Crystal, Space group, System, Theory, Remark, Result
La2Y2O, P4/mmm, -, ML-r2SCAN+rVV10, -, colour CIELAB (L*) 83
MgZn2O3, Imm2, Al on Zn's site, ML-DD-RSH-CAM, further charges may be stable, transition level below conduction band (+1/0) 0.4 eV
Ca3ScSe6V, R-3c, 300 K, ML-r2SCAN+U, -, frequency below which heat is carried (90%) 145 cm-1
cubic Co2MnSi(110)/monoclinic LaVO4(001), -, -, ML-r2SCAN+rVV10 with HSE06 band edges, this method failed a lab check, hole barrier 4.1 eV
Ca10Cu3Pt8Zn7, Pm-3m, -, ML-r2SCAN meta-GGA, -, volume 20 Å³/atom
Ba2Ni4CuP3, C2/m, -, ML-r2SCAN meta-GGA, -, absorption of a small sphere in water (400 to 700 nm) 24 μm²/μm³
Ba4LiO12Sb3, Im-3m, -, ML-r2SCAN meta-GGA, -, zero point energy 56 meV/atom
MgSc3Zn12, P4/mmm, -, ML-r2SCAN meta-GGA, -, interband ε2 (2 eV) 17